Estimated by a model fitted to DFT

surrogate r2SCAN+rVV10 gives P42/mnm TaO2(100) on P63/mmc Al5C3N(0001) (remark: this method failed a lab check: work of separation) a work of separation of 1.08 J/m². surrogate r2SCAN+rVV10 predicts that a fcc silver(111)/orthorhombic dicalcium silicide (001) junction (remark: this method failed a lab check: work of separation) has a work of separation of 1.47 J/m². surrogate r2SCAN+rVV10 predicts that a rock-salt indium monotelluride (111)/hexagonal silicon nitride (10-10) junction (remark: this method failed a lab check: work of separation) has a work of separation of 1.61 J/m². surrogate r2SCAN+rVV10 predicts that a bcc molybdenum(110)/β′-TaRu(101) junction has a work of separation of 5.67 J/m². surrogate r2SCAN+rVV10 predicts that P21/m Ta2Se3(10-1) on Fm-3m Co2FeAl(110) has a work of separation of 1.45 J/m². surrogate r2SCAN+rVV10 gives the tungsten(110)–Sn-terminated 211 MAX-type zirconium tin carbide (0001) interface (remark: this method has passed no lab check, and failed one on pairs that react) a work of separation of 3.55 J/m². surrogate r2SCAN+rVV10 gives a tetragonal V8N(100)/cubic lanthanum(110) junction a work of separation of 2.91 J/m². surrogate r2SCAN+rVV10 gives Al(111) on BeAl2O4(101) (olivine structure) (remark: this method failed a lab check: a work of adhesion's change between two substrates) a work of separation of 1.14 J/m². surrogate r2SCAN+rVV10 gives Pm-3m YAg(110) on Im-3m Ta(100) a work of separation of 2.67 J/m². surrogate r2SCAN+rVV10 gives Pm-3m VTc(111) on Pm-3m PaIr3(111) a work of separation of 4.53 J/m². surrogate r2SCAN+rVV10 gives an orthorhombic V3B4(001)/orthorhombic Ag2GeS3(100) junction (remark: this method failed a lab check: work of separation) a work of separation of 2.29 J/m². surrogate r2SCAN+rVV10 gives a cubic Mo3Ge(110)/cubic Nb3Al2C(100) junction a work of separation of 4.91 J/m². surrogate r2SCAN+rVV10 gives a tetragonal MnIr(112)/orthorhombic scandium monosilicide (111) junction a work of separation of 3.68 J/m². surrogate r2SCAN+rVV10 predicts that a tetragonal iron platinum (101)/cubic ScPtSb(110) junction (remark: this method failed a lab check: work of separation) has a work of separation of 2.66 J/m². surrogate r2SCAN+rVV10 predicts that a hexagonal AuSn(10-11)/hexagonal strontium(10-10) junction has a work of separation of 2.11 J/m². surrogate r2SCAN+rVV10 gives a cubic HfRu(100)/trigonal magnesium bromide (0001) junction (remark: this method failed a lab check: work of separation) a work of separation of 0.68 J/m².